Task: estimate the ML-r²SCAN result for SrNi2S4 (Fddd).
Answer: lattice vibrational free energy at 50 K 41.6 meV per atom

Task: estimate the ML-r2SCAN+rVV10 result for Ca<sub>3</sub>P<sub>4</sub> (Fdd2).
Answer: lattice vibrational free energy at 50 K 40.2 meV per atom

Task: estimate the ML-r2SCAN+rVV10 result for Ba<sub>2</sub>CaSe<sub>3</sub> (Immm).
Answer: lattice vibrational free energy at 50 K 19.8 meV per atom

Task: estimate the ML-r²SCAN result for Sr<sub>5</sub>AlInP<sub>6</sub> (P1).
Answer: lattice vibrational free energy at 50 K 33.2 meV per atom

Q: What does ML-r2SCAN+rVV10 give for GaSbSe<sub>4</sub> (P2/m)?
A: The lattice vibrational free energy at 50 K is 24.5 meV per atom.

Task: estimate the ML-r²SCAN result for LuAg<sub>3</sub>O<sub>6</sub> (P3<sub>1</sub>21).
Answer: lattice vibrational free energy at 50 K 60.0 meV per atom

Task: estimate the ML-r²SCAN result for Ba2ZrIn (Fm-3m).
Answer: lattice vibrational free energy at 50 K 12.3 meV per atom

Q: What does ML-r2SCAN+U give for NiCrAlO<sub>4</sub> (Imma)?
A: The lattice vibrational free energy at 50 K is 80.0 meV per atom.